Compound & Symmetry & Theory & Shear modulus [GPa] \\
\hline
TiNi$_4$Zn & Cmmm, No. 65 & ML-r²SCAN & 82 \\
Ta$_8$Pd & I4/mmm, No. 139 & ML-r²SCAN & 68 \\